{"compound": "ZnAl2Si3", "space_group": "Cc", "method": "ML-r²SCAN", "me* [m₀]": 0.3}
{"compound": "4H-SiC covered by Mg0.7B0.3O1.15", "method": "ML-r2SCAN with hybrid band edges", "remark": "a learned potential made the glass; this method failed a lab check", "electron tunneling barrier [eV]": 0.8}